Estimated by a model fitted to DFT

Formula  Space group  System  Theory  Result
4H-SiC  P63mc  Pd on Si's site next to vanadium (V, which isn't a vacancy) on Si's site  estimated hybrid DFT (HSE06)  pairing energy for Pd_{Si}^{0} + vanadium_{Si}^{+1} → (Pd_{Si}–vanadium_{Si})^{+1} (positive if bound) 0.23 eV
monoclinic HfO2  P21/c  Ba on Hf's site next to interstitial C  estimated hybrid DFT (HSE06)  pairing energy for Ba_{Hf}^{-2} + C_{i}^{-2} → (Ba_{Hf}–C_{i})^{-4} (positive if bound) -0.29 eV